Estimates, from a fitted model

Columns: ML-estimated formation enthalpy [eV atom⁻¹]; ML-estimated bulk modulus [GPa]
Li0.99Ag0.01HF2 is -2.4 32.8
KAgC2O2 [P-31c] is -0.8 29.7
LaAl0.68Ni4.32 is -0.38 125
Na2PdF6 is -2.2 32.6
BiF2 is -2.1 63
Ir4Ho [I4/m] is -0.45 241
CoCaCl4 is -1.8 23.6
CsIBr2 [R-3m] is -1.2 9.1